Estimates, from a fitted model

For each compound: ML-estimated band-gap energy [eV]; ML-estimated formation enthalpy [eV/atom]
LaTa2Br0.05N0.95O5: 2.66 -3.03
neodymium samarium oxide (Nd0.4Sm1.6O3): 4.81 -3.77
KNb3(BiO3)4: 3.04 -2.09
RbNb3S2O12: 3.41 -2.26
copper magnesium platinum oxide (Cu2MgPtO4): 1.03 -1.30
NaNd2TaO6 [P21/c]: 4.41 -3.34
potassium rubidium tin bromide (K0.7Rb0.3SnBr3): 2.66 -1.31
iridium hafnium selenide (Ir0.6499Hf0.0201Se2): 0.71 -0.41
AsO10RbTe4: 3.61 -1.31
strontium beryllium selenide (Sr2BeSe3): 3.32 -1.81
Sr6Pr2Fe3Sb3O21: 2.16 -2.64
Cu2In2GeSe6 [Cc, no. 9]: 1.26 -0.47
lutetium samarium vanadium oxide (Lu0.7Sm0.3VO4): 3.61 -3.14
calcium titanium tin oxide (CaTiSn2O5): 2.12 -2.48
InN0.06P0.94: 1.12 -0.31
Cu3PS3.02Se0.98: 2.07 -0.32
lithium indium selenide (Li5InSe4): 2.90 -1.24
Sr0.1Ca3.9Si3H2O11: 6.88 -3.07
samarium magnesium tin sulfide (Sm6MgSn2S14): 2.20 -1.82
PbAu0.275Te0.275Se0.35S0.1: 0.45 -0.30
Rb3Ag2O6: 1.90 -0.81
Mn0.8Fe0.2PSe: 0.80 -0.51
B3H7C2Se: 4.25 -0.20
gallium silver sulfide (Ga1.95Ag0.05S2.95): 2.89 -1.01